# Surrogate-model predictions for real and hypothetical materials

Calculations on a face-centered cubic Pt(100) contact to rhombohedral InGaZnO4(11-20) with ML-r²SCAN+rVV10 with HSE06 band edges (remark: this method failed a lab check) yield a hole barrier of 2.38 eV. With ML-r²SCAN+rVV10 with HSE06 band edges, we obtain for a hexagonal Ru(10-10) contact to tetragonal PbClF(001) (remark: this method failed a lab check) a hole barrier of 3.19 eV. Calculations on a hexagonal V2AlC(0001) contact to hexagonal AlN(10-10) with ML-r²SCAN+rVV10 with HSE06 band edges (remark: this method failed a lab check) yield a hole barrier of 3.23 eV. With ML-r²SCAN+rVV10 with HSE06 band edges, we obtain for a tetragonal NbPd3(112) contact to zircon-type CaCrO4(100) (remark: this method failed a lab check) a hole barrier of 3.32 eV. Calculations on a body-centered cubic Ta(110) contact to rhombohedral RbLuO2(10-14) with ML-r²SCAN+rVV10 with HSE06 band edges (remark: this method failed a lab check) yield a hole barrier of 4.11 eV. Calculations on a H-phase Ti2AlN(10-10) contact to trigonal PtS2(0001) with ML-r²SCAN+rVV10 with HSE06 band edges (remark: this method failed a lab check) yield a hole barrier of 0.51 eV. Calculations on P-31c Ti6O(0001) on R3m Ga3PO7(11-20) with ML-r²SCAN+rVV10 with HSE06 band edges (remark: this method failed a lab check) yield a hole barrier of 4.87 eV. With ML-r²SCAN+rVV10 with HSE06 band edges, we obtain for Pm-3m VIr3(100) on Pm-3m SrTiO3(100) (remark: this method failed a lab check) a hole barrier of 2.99 eV.